Neural-network predictions for possibly hypothetical materials (not calculations).

[ML-DFT (r2SCAN)] interface between TaPd3 and Ge(111): interface energy = 0.3 J/m²
[ML-DFT (r2SCAN)] interface between W2B and diamond(111): interface energy = 4.0 J/m²
[ML-DFT (r2SCAN)] interface between Nb4N5 and N-terminated diamond(100): interface energy = 3.0 J/m²
[ML-DFT (r2SCAN)] Ta2AlC on ZnS(001): interface energy = 0.2 J/m²
[ML-DFT (r2SCAN)] interface between LaCu2 and InGaP2(110): interface energy = -1.4 J/m²
[ML-DFT (r2SCAN)] interface between ScSe and InGaAs2(001): interface energy = 0.0 J/m²
[ML-DFT (r2SCAN)] LaC2 on BeTe(001): interface energy = -0.6 J/m²
[ML-DFT (r2SCAN)] interface between Os and O-terminated diamond(110): interface energy = 3.2 J/m²
[ML-DFT (r2SCAN)] interface between Nb5Si3 and c-BN(110): interface energy = 4.0 J/m²
[ML-DFT (r2SCAN)] MgLa on InGaAs2(001): interface energy = -2.4 J/m²
[ML-DFT (r2SCAN)] interface between ZrN and ZnS(001): interface energy = 0.7 J/m²
[ML-DFT (r2SCAN)] interface between Ca and InP(100): interface energy = -3.2 J/m²